Learned estimates of DFT results for materials that may not exist (not first-principles results)

We ran ML-r2SCAN with HSE06 band edges on a LaC$_{2}$ contact on diamond (001) (remark: this method failed a lab check) and found that its barrier height Φ$_{Bn}$ is 4.3 eV. We ran ML-r2SCAN on a WIr$_{3}$ contact on AlGaSb$_{2}$ (001) and found that its γ$_{int}$ is 0.8 J m⁻².